Formula & Space group & Case & Functional & Remark & Result \\
\hline
amorphous B₂O₃-CaO-Al₂O₃-ZnO (33.6 mol% B₂O₃, 19 mol% ZnO and 12.4 mol% Al₂O₃, balance CaO) & - & - & ML-r2SCAN & a learned potential made the glass & static dielectric constant 8.0 \\
bilayer TiSe₂ & - & - & ML-r²SCAN+rVV10 & this method failed a lab check & work of separation 0.329 J/m² \\
amorphous B₀.₃Y₀.₂₇Ba₀.₂₂K₀.₂₁O₁.₀₄N₀.₀₉ & - & - & ML-r²SCAN+rVV10 & a learned potential made the glass & Young's modulus 47.8 GPa \\
Ca₃SSe₂ & P3̄m1, trigonal & - & ML-r²SCAN+rVV10 & - & mean electron effective mass 0.41 m_e \\
hafnium tungsten nitride (HfW₂N) & P4/nmm, tetragonal & (001) surface & ML-r2SCAN & - & work function 2.80 eV \\
thallium barium bismuth oxide (TlBa₂Bi₂O₇) & I4mm, tetragonal & (001) surface & ML-r2SCAN & - & surface energy 0.51 J/m2 \\
La-Al-Ga-Ir compound La₈AlGaIr & P2₁/c, monoclinic & - & ML-PBEsol & - & phonon-limited resistivity at 300 K 286 μΩ cm \\
ML WSe₂/Td-MoTe₂ & - & - & ML-r²SCAN+rVV10 & - & unrelaxed work of separation 0.27 J/m² \\